compound  method  remark  estimated Tauc gap energy E_T [eV]
melt-quenched amorphous Ga-Si-Y-O-N (cation ratio Ga:Si:Y = 49:37:14, N/(N+O) = 0.48)  ML-r²SCAN with HSE06's shift  a learned potential made the glass; this method failed a lab check  3.78
melt-quenched amorphous SiTiSrBOx (Si:Ti:Sr:B = 52:18:17:13)  ML-r²SCAN with HSE06's shift  a learned potential made the glass; this method failed a lab check  4.63
melt-quenched amorphous BaTiOx (Ba:Ti = 65:35)  ML-r²SCAN with HSE06's shift  a learned potential made the glass; this method failed a lab check  4.65
melt-quenched amorphous In–Ge–Se (6 at.% In, 11 at.% Ge and 83 at.% Se)  ML-r²SCAN with HSE06's shift  a learned potential made the glass; this method failed a lab check  1.51
amorphous Sr29S63Se8  ML-r²SCAN with HSE06's shift  a learned potential made the glass; this method failed a lab check  2.55
melt-quenched amorphous Ge–Sb–Te–Se (8 at.% Ge, 38 at.% Sb, 41 at.% Te and 13 at.% Se)  ML-r²SCAN with HSE06's shift  a learned potential made the glass; this method failed a lab check  0.67
melt-quenched amorphous Ga–As–Sb–Se (34 at.% Ga, 14 at.% As, 27 at.% Sb and 25 at.% Se)  ML-r²SCAN with HSE06's shift  a learned potential made the glass; this method failed a lab check  0.63
melt-quenched amorphous TaTiBiOx (Ta:Ti:Bi = 58:29:13)  ML-r²SCAN with HSE06's shift  a learned potential made the glass; this method failed a lab check  4.20
melt-quenched amorphous ZrMgOx (Zr:Mg = 64:36)  ML-r²SCAN with HSE06's shift  a learned potential made the glass; this method failed a lab check  5.27
melt-quenched amorphous Si-Al-O-N (cation ratio Si:Al = 53:47, N/(N+O) = 0.6)  ML-r²SCAN with HSE06's shift  a learned potential made the glass; this method failed a lab check  4.86
melt-quenched amorphous SiYPOx (Si:Y:P = 50:31:19)  ML-r²SCAN with HSE06's shift  a learned potential made the glass; this method failed a lab check  6.77
melt-quenched amorphous Si-Zr-O-N (cation ratio Si:Zr = 76:24, N/(N+O) = 0.19)  ML-r²SCAN with HSE06's shift  a learned potential made the glass; this method failed a lab check  4.48
melt-quenched amorphous hafnium silicon oxide (Hf₀.₉₆Si₀.₀₄O₂)  ML-r²SCAN with HSE06's shift  a learned potential made the glass; this method failed a lab check  5.51
melt-quenched amorphous GeTeLaSiOx (Ge:Te:La:Si = 57:21:11:11)  ML-r²SCAN with HSE06's shift  a learned potential made the glass; this method failed a lab check  4.45
amorphous As65Ge18Se17  ML-r²SCAN with HSE06's shift  a learned potential made the glass; this method failed a lab check  0.84
melt-quenched amorphous TiWZrOx (Ti:W:Zr = 83:10:7)  ML-r²SCAN with HSE06's shift  a learned potential made the glass; this method failed a lab check  3.97